Estimates for ideal, clean interfaces

Calculations on Fd-3m ScNi2(100) on I41/amd LuVO4(110) with ML-estimated r2SCAN+rVV10 (remark: this method failed a lab check: work of separation) yield a work of separation of 2.5 J/m².
Calculations on ThCl₄ (101) covered by BaMgF₄ (010) with ML-estimated r2SCAN+rVV10 yield a work of separation of 0.4 J/m².
With ML-estimated r2SCAN+rVV10, we obtain for AlF₃ (112̄0) covered by TbZn (110) (remark: this method failed a lab check: work of separation) a work of separation of 1.3 J/m².
Calculations on TiAl (110) covered by CoAl (110) with ML-estimated r2SCAN+rVV10 yield a work of separation of 3.7 J/m².
Calculations on LaRh (010) covered by TaAs₂ (201̄) with ML-estimated r2SCAN+rVV10 yield a work of separation of 2.1 J/m².
Calculations on NbSe₂ (0001) covered by YB₄ (100) with ML-estimated r2SCAN+rVV10 yield a work of separation of 1.4 J/m².
Calculations on Fm-3m Ir(110) on Pbcn Mo2C(010) with ML-estimated r2SCAN+rVV10 yield a work of separation of 5.4 J/m².
With ML-estimated r2SCAN+rVV10, we obtain for I4/mmm In(001) on P6/mmm YCo5(10-10) a work of separation of 3.1 J/m².
Calculations on Ni₃P (101) covered by Pd (100) with ML-estimated r2SCAN+rVV10 yield a work of separation of 3.6 J/m².
Calculations on TiO₂ (100) [P4₂/mnm] covered by hexagonal C (0001) with ML-estimated r2SCAN+rVV10 (remark: this method failed a lab check: work of separation) yield a work of separation of 0.3 J/m².
Calculations on IrAs₃ (100) covered by LuMg (100) with ML-estimated r2SCAN+rVV10 (remark: this method failed a lab check: work of separation) yield a work of separation of 3.8 J/m².
With ML-estimated r2SCAN+rVV10, we obtain for LaBi (100) covered by Sn (101) a work of separation of 1 J/m².
Calculations on Pb(001) on WSi-ended W5Si3(110) (W5Si3 structure) with ML-estimated r2SCAN+rVV10 (remark: this method has passed no lab check, and failed one on pairs that react) yield a work of separation of 2.1 J/m².
With ML-estimated r2SCAN+rVV10, we obtain for cubic C (111) covered by Hf (101̄1) (remark: this method failed a lab check: work of separation) a work of separation of 5.7 J/m².
With ML-estimated r2SCAN+rVV10, we obtain for Zr₂Se (100) covered by Nb₂B₃ (010) a work of separation of 2.6 J/m².
Calculations on NiSi (111) covered by PdCu₃ (110) with ML-estimated r2SCAN+rVV10 yield a work of separation of 3.8 J/m².